{"compound": "NbPd3 in contact with Si(111), with B segregation", "method": "ML-r2SCAN", "areal energy density of the interface [J m-2]": 0.13}
{"compound": "a-S0.49As0.32Te0.19", "method": "ML-r2SCAN+rVV10", "remark": "a learned potential made the glass", "formation energy [eV/atom]": 0.00}
{"compound": "zirconium", "space_group": "P6_3/mmc, No. 194", "system": "dilute Se impurity", "method": "ML-r2SCAN", "enthalpy of dissolution of the solute from its elemental form [eV]": -1.16}
{"compound": "a-Se0.41Te0.27Ge0.19Sn0.13", "method": "ML-r2SCAN+rVV10", "remark": "a learned potential made the glass", "modulus of elasticity [GPa]": 20.0}
{"compound": "Ba2ZrO4", "space_group": "I4/mmm, No. 139", "system": "Eu(Ba) defect", "method": "ML-r2SCAN with HSE06 band edges", "remark": "further charges may be stable", "(0/1+) level relative to the valence band maximum [eV]": 2.73}
{"compound": "DyNi2Rh2", "space_group": "Pmmn, No. 59", "method": "ML-r2SCAN", "incompressibility [GPa]": 169}
{"compound": "ScAlTi2O6", "space_group": "P1, No. 1", "method": "ML-r2SCAN+U and HSE06", "static dielectric constant ε0": 16.3}
{"compound": "SrNbVO6", "space_group": "P4/mmm, No. 123", "system": "S(O) defect", "method": "ML-HSE06", "remark": "further charges may be stable", "(1−/0) level relative to the valence band maximum [eV]": 2.24}